ML-HSE06 hybrid DFT gives tetragonal La6Lu4Fe5EuO24 (space group I-4c2) a predicted band gap of 2.76 eV.
ML-r2SCAN meta-GGA predicts that Hf2Co9Sn (space group P4/mmm) has a compression modulus of 167 GPa.
ML-r2SCAN meta-GGA predicts that a (150) slab of orthorhombic LaV2In2GeC2 (space group Cmm2) has a work function Φ of 3.67 eV.
ML-r2SCAN meta-GGA predicts that Lu3Ti on amorphous ZrO2 (remark: a learned potential made the glass; this method failed a lab check) has a WF_eff of 3.59 eV.
ML-r2SCAN meta-GGA gives Ti3MoN4 (space group P63/mmc) a predicted band gap of 0.00 eV.
ML-r2SCAN+rVV10 predicts that melt-quenched amorphous Se70Ga20Ge5Sb5 (remark: a learned potential made the glass) has a Young's modulus of elasticity of 21.7 GPa.
ML-r2SCAN meta-GGA predicts that the (001) surface of WRh2Cu (space group I4/mmm) has a work function Φ of 4.49 eV.
an ML model of the study of a defect (r2SCAN+rVV10, against HSE06's band edges, with one trapped carrier's self-interaction removed) predicts that a substitutional Fe impurity at the Nd site in tetragonal BaNd$_2$PdO$_5$ (space group P4/mbm) (remark: further charges may be stable) has a defect formation energy E_f (EF at midgap, most favorable chemical potentials) of 1.78 eV.